Estimates for ideal, clean interfaces

With surrogate r2SCAN+rVV10, we obtain for the CoSi (111)/ZrW₂ (111) interface an interface separation energy of 4.97 J m⁻². Calculations on the Nb₃Au (110)/Li₂Se (110) interface with surrogate r2SCAN+rVV10 (remark: this method failed a lab check: work of separation) yield an interface separation energy of 1.33 J m⁻². Calculations on the TaO₂ (101)/Sb₂AsS₂ (201̄) interface with surrogate r2SCAN+rVV10 (remark: this method failed a lab check: work of separation) yield an interface separation energy of 0.69 J m⁻². With surrogate r2SCAN+rVV10, we obtain for the Mo₂B (001)/Ac (100) interface an interface separation energy of 2.93 J m⁻². With surrogate r2SCAN+rVV10, we obtain for Fm-3m ThP(100) on Fm-3m Pd(100) an interface separation energy of 3.66 J m⁻². Calculations on the Hf₅Al₃N (0001)/Ge (111) interface with surrogate r2SCAN+rVV10 (remark: this method failed a lab check: work of separation) yield an interface separation energy of 2.79 J m⁻². With surrogate r2SCAN+rVV10, we obtain for the Y₂C (0001)/Ni₂Ge (100) interface an interface separation energy of 2.99 J m⁻². With surrogate r2SCAN+rVV10, we obtain for the MgO (100)/RbBr (100) interface an interface separation energy of 0.27 J m⁻². Calculations on the Sb (0001)/Th₃N₄ (0001) interface with surrogate r2SCAN+rVV10 (remark: this method failed a lab check: work of separation) yield an interface separation energy of 0.5 J m⁻². Calculations on the Cu₃Au (100)/CuBSe₂ (101) interface with surrogate r2SCAN+rVV10 (remark: this method failed a lab check: work of separation) yield an interface separation energy of 2 J m⁻². With surrogate r2SCAN+rVV10, we obtain for P-3m1 CaMg2Sb2(0001) on I4/mmm Th2N2Te(101) an interface separation energy of 0.94 J m⁻². With surrogate r2SCAN+rVV10, we obtain for the Cu (110)/Co₂Si (001) interface an interface separation energy of 4.35 J m⁻².